Surrogate-model predictions

With ML-r2SCAN+rVV10, we obtain for fcc Rh(111) grown on tetragonal BaMoO4(101) (remark: this method failed a lab check: work of separation) a W_sep of 0.8 J m⁻².
Calculations on hexagonal CuAlO2(11-20) grown on monoclinic Mg3P2O8(011) with ML-r2SCAN+rVV10 yield a W_sep of 1.2 J m⁻².
With ML-r2SCAN+rVV10, we obtain for Pm-3m RuAl(111) on P63/mmc GaS(0001) (remark: this method failed a lab check: work of separation) a W_sep of 1.3 J m⁻².
With ML-r2SCAN+rVV10, we obtain for P-421c Pd4S(100) on I41/amd Zr9S2(101) a W_sep of 4.7 J m⁻².
With ML-r2SCAN+rVV10, we obtain for P-1 CaGe2O5(010) on P63/mmc BN(0001) a W_sep of 0.3 J m⁻².
Calculations on R-3m B(11-20) on P63mc BeO(10-10) with ML-r2SCAN+rVV10 yield a W_sep of 1.4 J m⁻².
With ML-r2SCAN+rVV10, we obtain for cubic LuRh2(110) grown on CsCl-type PrCd(110) a W_sep of 3.4 J m⁻².
With ML-r2SCAN+rVV10, we obtain for monoclinic Ta2Se3(10-1) grown on orthorhombic BaTiO3(010) (remark: this method failed a lab check: work of separation) a W_sep of 0.7 J m⁻².
Calculations on Pnma IrGe(011) on C2/c Nb2O5(100) with ML-r2SCAN+rVV10 (remark: this method failed a lab check: work of separation) yield a W_sep of 0.8 J m⁻².
Calculations on trigonal SrMg2N2(0001) grown on β-PbF2(111) with ML-r2SCAN+rVV10 yield a W_sep of 0.9 J m⁻².
With ML-r2SCAN+rVV10, we obtain for Pm-3m BaNbO3(110) on C2/m TaTe2(20-1) a W_sep of 0.8 J m⁻².
With ML-r2SCAN+rVV10, we obtain for I4/mmm Gd2BiO2(001) on P6422 TaSi2(10-10) a W_sep of 2.6 J m⁻².
With ML-r2SCAN+rVV10, we obtain for C15 ScNi2(111) grown on orthorhombic Si2CN4(100) (remark: this method failed a lab check: work of separation) a W_sep of 2.1 J m⁻².
With ML-r2SCAN+rVV10, we obtain for fcc Co(110) grown on β-Ta2N(11-2-1) a W_sep of 4 J m⁻².
Calculations on orthorhombic ZrPtGe(001) grown on orthorhombic RuB2(100) with ML-r2SCAN+rVV10 yield a W_sep of 3.6 J m⁻².
Calculations on I4/mmm Hf3Te2(001) on Pm-3m FeNi3(111) with ML-r2SCAN+rVV10 yield a W_sep of 1.2 J m⁻².
Calculations on cubic Ir(100) grown on orthorhombic MgTi2O5(001) with ML-r2SCAN+rVV10 (remark: this method failed a lab check: work of separation) yield a W_sep of 1.5 J m⁻².
Calculations on monoclinic MoO2(100) grown on perovskite YScO3(110) with ML-r2SCAN+rVV10 (remark: this method failed a lab check: work of separation) yield a W_sep of 2.1 J m⁻².
Calculations on hexagonal Ru(0001) grown on tetragonal CuBSe2(101) with ML-r2SCAN+rVV10 (remark: this method failed a lab check: work of separation) yield a W_sep of 2.3 J m⁻².
With ML-r2SCAN+rVV10, we obtain for Fm-3m TiN(100) on P42/mnm CoGa3(100) a W_sep of 1.6 J m⁻².
Calculations on the TiC(001) (rock salt structure)/Re(0001) interface with ML-r2SCAN+rVV10 (remark: this method has passed no lab check, and failed one on pairs that react) yield a W_sep of 4 J m⁻².
With ML-r2SCAN+rVV10, we obtain for the TaSi2(0001) (C40 structure)/Ga(010) interface (remark: this method has passed no lab check, and failed one on pairs that react) a W_sep of 2.5 J m⁻².
Calculations on trigonal Ag2BaS2(10-11) grown on tetragonal Ba2ZrO4(001) with ML-r2SCAN+rVV10 yield a W_sep of 0.8 J m⁻².
Calculations on cubic BeS(100) grown on cubic NaF(100) with ML-r2SCAN+rVV10 yield a W_sep of 0.7 J m⁻².
With ML-r2SCAN+rVV10, we obtain for the Si-ended Mo5Si3(110) (W5Si3 structure)/Ag(001) interface (remark: this method has passed no lab check, and failed one on pairs that react) a W_sep of 2 J m⁻².
Calculations on cubic Na2Se(111) grown on orthorhombic Li2PdO2(001) with ML-r2SCAN+rVV10 yield a W_sep of 0.4 J m⁻².
With ML-r2SCAN+rVV10, we obtain for trigonal BaMg2Sb2(0001) grown on cubic SrF2(111) a W_sep of 0.6 J m⁻².
With ML-r2SCAN+rVV10, we obtain for Fm-3m Rh(100) on R-3c InF3(10-14) (remark: this method failed a lab check: work of separation) a W_sep of 1.3 J m⁻².
Calculations on tetragonal ZrSiS(001) grown on cubic AgSbF6(100) with ML-r2SCAN+rVV10 (remark: this method failed a lab check: work of separation) yield a W_sep of 0.5 J m⁻².
Calculations on rock-salt NdS(100) grown on orthorhombic SrRuO3(100) with ML-r2SCAN+rVV10 yield a W_sep of 2.3 J m⁻².
Calculations on Pm-3n W(111) on P21/m MoTe2(001) with ML-r2SCAN+rVV10 yield a W_sep of 2.4 J m⁻².
Calculations on the TaSi2(0001) (C40 structure)/Bi(0001) interface with ML-r2SCAN+rVV10 (remark: this method has passed no lab check, and failed one on pairs that react) yield a W_sep of 1.2 J m⁻².